Neural-network predictions for possibly hypothetical materials

formula & space group & functional & remark & result \\
\hline
W (110) in contact with O-ended PtCoO$_2$ (0001) & - & ML-r2SCAN+rVV10 & this method failed a lab check & work of separation 4.54 J/m² \\
CuAu(101) on Ta2C(01−12) (anti-CdI2 structure) & - & ML-r2SCAN+rVV10 & this method failed a lab check & work of separation 3.38 J/m² \\
La5InGa5 & P-6m2 & ML-r2SCAN & - & plasma energy 2.08 eV \\
(SnO$_2$)$_{0.38}$(ZnO)$_{0.32}$(GeO$_2$)$_{0.3}$ glass & - & ML-r2SCAN+rVV10 & a learned potential made the glass & formation energy per atom (E$_{form}$) -1.69 eV per atom \\